{"formula": "a-SiO2/(Te,Sr)Ox/a-HfO2 (Te:Sr = 75:25 in the interlayer)", "xc": "ML-r²SCAN", "remark": "a learned potential made the glass; this method failed a lab check; the HfO2 is largely crystalline", "threshold shift [V]": -0.893}
{"formula": "amorphous P47Ga29W14In10 oxide", "xc": "ML-r2SCAN+rVV10", "remark": "a learned potential made the glass", "formation energy [eV/atom]": -2.26}
{"formula": "GdAl34BN36", "sg": "P3m1", "xc": "ML-HSE06", "formation energy [eV per atom]": -1.43}
{"formula": "nickel germanide (NiGe6)", "sg": "P2_1, monoclinic", "case": "(101) facet", "xc": "ML-RPBE", "adsorption energy of N by RPBE [eV]": 0.91}